Approximate values from a learned model (not first-principles results).

Ca3ScTi8Fe10As14 [Pmm2, No. 25]
functional: ML-DFT-r2SCAN
interband part of Im ε(ω) at a photon energy of 5 eV: 9.1